Estimates, from a fitted model

ML-estimated direct bandgap [electron volts]
CsCa0.99Tm0.01I3 = 4.85
GeS0.7Se0.3 = 1.45
Pd(SiP)3 = 1.57
La0.8Bi1.2S3 = 1.52
dipotassium diselenide (KSe) = 2.24
Bi1.38Sb0.62S3 = 1.48
ZnErCuSe3 = 2.04
Cs6Rb3TlFe2Br16 = 2.30
FAl6As10 = 1.51
Co0.9Cr0.1SO4 = 3.26
Nd4Ta4Co5O21 = 2.73
ScAgS2 = 2.65
SrTbCuSe3 (Pnma, no. 62) = 2.18
Pb2IrO4 = 0.35
Cs3SrCu7S6 = 1.80
NdMoN3 = 1.99
K3Tb0.9Er0.1Br6 = 5.47
Ge5O8 = 4.55
Ag2Ba3Ge2S8 = 2.98
CaH2Pt2O6 = 2.90
Zr0.95Ti0.05O2 = 4.82
HgS3 = 2.33
Ag3H12In6Cl2N3 = 3.11
Tb4Eu3Br3O9 = 2.25
Cs2AgBiBr1.6I4.4 = 2.07
Rb2SCl6 = 3.39
Sn0.85Pd0.15S2 = 1.96
RbTmSe2 = 3.80
Ge0.93Sn0.07 = 0.61
Ca2Te2WS2 = 1.16
Eu0.85Nd0.15O0.96 = 0.93
C0.046Ge0.8977Si0.0473Pb0.009 = 0.69